Estimates, from a fitted model

For each compound: ML-estimated Debye characteristic temperature [kelvins]; ML-estimated formation enthalpy per atom [eV per atom]; ML-estimated bulk modulus [GPa]; ML-estimated volume per atom [Å³]
La3 P6 Pd20 242 -0.75 140 16.08
YBa<sub>2</sub>Ag<sub>2.1</sub>Cu<sub>0.9</sub>O<sub>6.85</sub> 345 -1.97 100 14.67
Ge2 Hf2 Y1 299 -0.82 110 20.6
Au1 Cu1 Fe1 Pd1 Pt1 251 -0.14 190 14.22
MnIn 278 -0.02 64 18.13
Ba0.57Sr0.43Pb3 128 -0.45 35 32.2
As1 O1 Y1 (Pnma) 362 -2.50 100 17.34
Ag2 Ba1 Ge1 Te4 146 -0.60 30 31.6
Ga1 Si1 Te1 234 -0.36 36 26.2
Co1 Ru4 Sb12 285 -0.20 110 22.0
Al0.62Ga0.38As 364 -0.53 75 22.7
Ga5 Ni1 Sc1 351 -0.47 100 16.22
Nb2S8Sr3 276 -1.67 50 23.6
MgNi<sub>2</sub>Sb<sub>0.97</sub>Bi<sub>0.03</sub> 282 -0.31 120 14.16
Ag2 Li1 Mo3 O12 Sc1 315 -2.02 79 13.45
Cr1 Pr1 Se3 270 -1.43 80 21.8
Re6.93Ta0.07Ti3 (I-43m) 290 -0.31 300 15.26
Ge2 Ir2 Tb1 (I4/mmm) 275 -0.81 160 17.36
Co1 O1 P1 Y1 426 -2.12 130 14.55
SrMn<sub>0.6</sub>Ga<sub>0.4</sub>Ge 276 -0.54 53 24.3
Bi1 Fe1 Se1 (P2<sub>1</sub>3) 245 -0.20 68 20.7
Na<sub>0.97</sub>Li<sub>0.03</sub> 160 0.00 6.8 38.8
Ni<sub>0.6</sub>Au<sub>0.4</sub> (Fm-3m) 264 0.01 170 13.35
Eu7Os3 141 -0.09 35 30.7
Ba<sub>0.8</sub>Sr<sub>0.2</sub>Pb<sub>3</sub> 130 -0.46 34 32.8
Hf3 O10 Zn4 437 -2.88 170 11.63
Ba<sub>0.85</sub>Pt<sub>0.15</sub>Rh<sub>3.85</sub>P<sub>12</sub> 465 -0.69 150 16.16
C1 Ta2 Tl1 275 -0.34 190 15.73
Ce2 Sb1 Zn5 255 -0.56 68 21.5
K2Cu3(B4O7)4 508 -2.45 59 10.73
Fe1 S10 Zr3 303 -1.32 45 21.7
LaRh2Co2C 310 -0.37 170 14.31